Note: every value here is a machine-learned estimate of the named method's result; none was calculated or measured. Some random noise has been added.

The surrogate HSE06 functional places the binding energy (positive if they attract) (between neutral defects) for Sc on Ge's site next to Se on Si's site in zinc-blende SiGe (F-43m, an ordered alloy) at 2.49 eV.
The work of separation for scandium(0001) in contact with TiSi-terminated pentatitanium trisilicide (0001) across an interface containing 2.1 atoms of boron per square nanometre (remark: not checked against measurements), according to surrogate r2SCAN, is 3.4 J m-2.
At the surrogate HSE06 level, the E_bind for neutral defects (isolated defects minus complex) for the Sr-Be pair (Sr_Si–Be_Si) in diamond cubic Si (Fd-3m) is about 2.1 eV.
Result for the (Pd_Si–Ni_Si) defect complex in silicon-I, surrogate HSE06 level, pairing energy for neutral pair from neutral constituents (positive means attraction): 0.6 eV.
Within the surrogate r2SCAN approximation, the relaxed work of separation (cost per unit area of detaching the film, with the impurity on the more favourable face) for strontium hafnate (001) coated with ruthenium aluminide (110), with aluminum at 0.75 monolayer coverage at the boundary (remark: not checked against measurements) takes the value 1.4 J m-2.
Note on a vacancy of Zr next to interstitial Fe in monoclinic ZrO2 (P21/c): E_bind (isolated defects minus complex) for neutral pair from neutral constituents with surrogate HSE06 is 9.0 eV.
